Estimated by a model fitted to DFT

Q: What does estimated HSE06 give for the 1NN complex of S substituting for As with P on the Ga sublattice in zinc-blende GaAs?
A: The binding energy with the Fermi level at mid-gap is 0.44 eV.